Machine-learning estimates, not calculations

We ran ML-estimated HSE06 on a Vac_O-K_Hf pair in HfO2 (space group Pca21, no. 29) and found that its binding energy (positive if they attract) (K_Hf(-3) + v_O(-2) → K_Hf–v_O(-5)) is 0.01 eV.

When Mg on Si's site next to interstitial Cr in diamond cubic Si (space group Fd-3m) is calculated with ML-HSE06, the binding energy (positive if they attract) (Mg_Si(-1) + Cr_i(+1) → Mg_Si–Cr_i(0)) is 1.55 eV.